Surrogate-model predictions for real and hypothetical materials.

* Cu2Mg3NiO16P4 in P2_1: ML-r2SCAN+U electron effective mass m* 17.5 m_e
* AgAlAs2Rb2 in Ibam: ML-r2SCAN+rVV10 electron effective mass m* 0.165 m_e
* LuPO4 in I41/amd: ML-r2SCAN meta-GGA electron effective mass m* 0.55 m_e
* Ag2O3Te in P2_1/c: ML-r2SCAN+rVV10 electron effective mass m* 1.11 m_e